Machine-learning estimates, not calculations

Fm-3m PrH2(111) on Pnma SrY2O4(100) by surrogate r²SCAN+rVV10 (remark: this method failed a lab check: work of separation) => W_sep 0.76 J m⁻²
rhombohedral SrCN2(01-12) with a rhombohedral TiNb3O6(10-11) overlayer by surrogate r²SCAN+rVV10 => W_sep 1.51 J m⁻²
F-43m AlP(110) on Fm-3m K2SiF6(110) by surrogate r²SCAN+rVV10 => W_sep 0.54 J m⁻²
tetragonal Zr2Si(101) with a hexagonal Ti2GaC(0001) overlayer by surrogate r²SCAN+rVV10 => W_sep 3.53 J m⁻²
rhombohedral Ba3As2O8(0001) with a hexagonal Cd(10-10) overlayer by surrogate r²SCAN+rVV10 (remark: this method failed a lab check: work of separation) => W_sep 0.41 J m⁻²
P-3m1 Ti2O(01-11) on Fm-3m Li2S(111) by surrogate r²SCAN+rVV10 (remark: this method failed a lab check: work of separation) => W_sep 0.7 J m⁻²
rock-salt KF(100) with a Pu2C3-type Y2C3(100) overlayer by surrogate r²SCAN+rVV10 (remark: this method failed a lab check: work of separation) => W_sep 0.62 J m⁻²
B2 TiTc(111) with an orthorhombic Zr2Se(010) overlayer by surrogate r²SCAN+rVV10 => W_sep 3.68 J m⁻²
Fm-3m Ca(111) on I4/mmm Pt2Si(101) by surrogate r²SCAN+rVV10 => W_sep 3.22 J m⁻²
tetragonal HgI2(001) with an orthorhombic ZrSi(010) overlayer by surrogate r²SCAN+rVV10 (remark: this method failed a lab check: work of separation) => W_sep 0.48 J m⁻²
tetragonal FePt(001) with a L21 Co2FeAl(111) overlayer by surrogate r²SCAN+rVV10 => W_sep 4.96 J m⁻²
I4/mmm NbGa3(112) on Pm-3m YbIn(110) by surrogate r²SCAN+rVV10 => W_sep 2.16 J m⁻²
cubic Si(110) with a L12 ScRh3(110) overlayer by surrogate r²SCAN+rVV10 (remark: this method failed a lab check: work of separation) => W_sep 4.74 J m⁻²
tetragonal CrO2(110) with a hexagonal Ti3Se4(10-10) overlayer by surrogate r²SCAN+rVV10 => W_sep 2.35 J m⁻²
cubic CsBr(100) with an orthorhombic YGe3(010) overlayer by surrogate r²SCAN+rVV10 (remark: this method failed a lab check: work of separation) => W_sep 0.57 J m⁻²
orthorhombic RuP2(010) with a hexagonal Co(10-11) overlayer by surrogate r²SCAN+rVV10 (remark: this method failed a lab check: work of separation) => W_sep 3.45 J m⁻²